Estimated by a model fitted to DFT

We ran surrogate HSE06 on the Zn interstitial carrying total charge 0 in SiC (3C) and found that its rate-limiting migration barrier is 1.57 eV.

We ran surrogate HSE06 on the -1 state of N(i) in ZnO (wurtzite) and found that its activation energy for migration is 1.74 eV.